# Values estimated by a neural network for known or invented materials (not calculations)

| Formula | Theory | Remark | Work of adhesion [J/m2] |
|---|---|---|---|
| bilayer Nb3SI7 | ML-r2SCAN+rVV10 | this method failed a lab check | 0.256 |
| bilayer NbCoTe5 | ML-r2SCAN+rVV10 | this method failed a lab check | 0.375 |
| bilayer Zr2SiAsTe2 | ML-r2SCAN+rVV10 | this method failed a lab check | 0.412 |
| bilayer Ni(OH)2 | ML-r2SCAN+rVV10 | this method failed a lab check | 0.643 |
| bilayer WS2 | ML-r2SCAN+rVV10 | this method failed a lab check | 0.344 |
| bilayer Ni2BiTe2 | ML-r2SCAN+rVV10 | this method failed a lab check | 0.443 |
| bilayer CdBi2Te4 | ML-r2SCAN+rVV10 | this method failed a lab check | 0.308 |
| bilayer HfNCl | ML-r2SCAN+rVV10 | this method failed a lab check | 0.251 |
| bilayer NbNiTe5 | ML-r2SCAN+rVV10 | this method failed a lab check | 0.351 |
| bilayer Sb4Te3Se3 | ML-r2SCAN+rVV10 | this method failed a lab check | 0.310 |
| bilayer FeOCl | ML-r2SCAN+rVV10 | this method failed a lab check | 0.222 |
| bilayer AgC3NP4I | ML-r2SCAN+rVV10 | this method failed a lab check | 0.295 |